According to ML-r2SCAN, the LaS–GaN (10-10) interface has an interface energy of 1.0 J/m².
At the ML-HSE06 level, the (001) surface plane of H2BPO5 (#6) (from the bulk band edges) shows an ionization energy of 9.8 eV.
At the ML-r2SCAN+rVV10 level, a Cu (111) contact to monolayer SnS shows a unrelaxed work of separation of 1.0 J/m².
At the ML-r2SCAN+rVV10 level, 2L-GaOI (remark: this method failed a lab check) shows a work of separation of 0.23 J/m².
At the ML-r2SCAN level, La4Ti3O12 (#2) shows a mean linear thermal expansion at 300 K of 9 ppm/K.
According to ML-r2SCAN+rVV10, amorphous 64.2SiO2–21.2Nb2O5–14.5ZrO2 (mol%) (remark: a learned potential made the glass) has a Young's modulus of 63 GPa.
At the ML-r2SCAN+rVV10 level, a Ta (111) contact to monolayer MoTe2 shows a unrelaxed work of separation of 1.6 J/m².
At the ML-r2SCAN level, the (01-15) surface plane of Ba12Sr4PbTi15O48 (#160) shows a surface energy of 1.2 J/m2.
At the ML-r2SCAN level, Fr15Tc4C10N19 (Im-3m) shows a predicted band gap of 1.6 eV.
According to ML-r2SCAN+rVV10 with HSE06 band edges, a Hg antisite on the Zn site in HgZn3S4 (#115) (growth conditions giving the lowest defect formation energy) (remark: further charges may be stable) has a formation energy with Fermi level in mid gap of 0.1 eV.
According to ML-r2SCAN, Dy3CrO7 (#82) (absolute temperature 300 K) has an isotopically pure lattice thermal conductivity of 2.3 W/(m K).
According to ML-r2SCAN+rVV10, Cu3Au(111) on YF3(010) (β-YF3 structure) (remark: this method failed a lab check) has a work of separation of 0.4 J/m².
According to ML-r2SCAN, a neutral vacancy on the Fe sublattice in Ba2Fe5 (#12) (at the Fe-rich extreme) has a formation energy of 0.6 eV.
According to ML-r2SCAN, crystalline MoScC2 on top of amorphous Al2O3 (remark: a learned potential made the glass) has a unrelaxed work of separation of 1.8 J/m².
According to ML-r2SCAN+rVV10, the (100) surface of Hg2CdZn2Se5 (Imm2) (from the bulk band edges) has an ionization energy of 5.6 eV.
According to ML-r2SCAN+rVV10, K2Ce2PuS6 (#12) has a predicted band gap of 0.0 eV.